Machine-learning estimates (not calculations).

Formula  Space group  Case  Method  Remark  Result
TmNiGa2  Cmcm  -  ML-DFT-r2SCAN  -  heat of formation -0.71 eV/atom
ordered Si0.25Ge0.75O2  P31c  point defect Zn_i, under the most favorable growth conditions for the defect  ML-r²SCAN with HSE06 band edges  further charges may be stable  midgap formation energy 0.46 eV
amorphous As17Sb34Te49  -  -  ML-r²SCAN+rVV10  a learned potential made the glass  ΔEf 0.05 eV/atom
MgOs2O6  Pnma  -  ML-DFT-HSE06  -  estimated VBM–CBM gap 1.54 eV
Y3Cu4Si4  Pmmn  (110) facet  ML-DFT-r2SCAN  -  WF 3.72 eV
Na2SrNi(PO4)2  P-3m1  -  ML-r²SCAN+U  -  estimated VBM–CBM gap 4.30 eV
Zr4Al7Ge6  Im-3m  -  ML-DFT-r2SCAN  -  average linear thermal expansion coefficient at 300 K 15.3 ppm/K
HgBa2F6  P-3m1  (10-10) facet  ML-r²SCAN+rVV10  -  surface formation energy 0.65 J m⁻²
Na2Mg(SO3)2·2H2O  P-1  -  ML-r²SCAN+rVV10  -  hole eff. mass 9.6 m₀
La0.87Hf0.13O1.384N0.12 glass  -  -  ML-r²SCAN+rVV10  a learned potential made the glass  ΔEf -3.50 eV/atom
Sr3W2O9  C2/c  point defect H_i  ML-DD-RSH-CAM  further charges may be stable  trap level Et − Ev (+/0) 4.53 eV
SrGa4O7  C2/c  point defect v_Ga⁰, Ga-rich chemical potentials  ML-DFT-r2SCAN  -  ΔEf 8.92 eV